Properties predicted by machine learning for real and hypothetical materials (not simulated directly).

crystal; space group; system; functional; result
Mn3Au2Ga4; C2/m; -; ML-r2SCAN; sunlight absorbed by an opaque piece 38.9 %
K3La2GaO6; Cmm2; -; ML-r2SCAN; r2SCAN gap without the coupling 3.75 eV
Sc3W4Si4; I-43m; -; ML-r2SCAN; states at the Fermi level 0.694 per eV per atom
cubic TiN(100) with a rutile RuO2(110) overlayer; -; -; ML-r²SCAN+rVV10; contact potential 2.65 eV
Ca2CrS4; Imma; -; ML-r2SCAN; Poisson ratio 0.360
KSr2VO5; Immm; -; ML-HSE06; predicted least direct gap 3.54 eV
Tl2MnSnS4; Pc; at 300 K; ML-r2SCAN; median lifetime (heat carriers) 8.3 ps
KCr3S5; C2/m; at 300 K; ML-r2SCAN; lattice thermal conductivity (c) 4.3 W/(m K)
Ca9Ta3WN13; P21; -; ML-r2SCAN; predicted least direct gap slope with log volume -0.43 eV
Sn(SO4)2; P21/c; -; ML-r2SCAN; highest phonon frequency 1371 cm-1
LiNiBI6; R3; -; ML-r2SCAN; magnetisation 0.026 T
Ca3Hf3Mg4Al4Bi4; C2/m; -; ML-r2SCAN; lowest plasma frequency 1.34 eV
interface of In0.625Al0.0625Ga0.3125P with ZnSe (substrate: GaP(001)); -; -; ML-HSE06+SOC; predicted first layer's gap 1.71 eV
SrPt3In2; P6/mmm; -; ML-r2SCAN; wavelength (dip in reflectance) 511 nm
TaCoH12C12Br7O5; C2/c; -; ML-r²SCAN+rVV10; electron density of states mass 9.3 m_e
K3Sc3TiS8; R-3m; -; ML-HSE06; predicted band gap with spin-orbit coupling 1.90 eV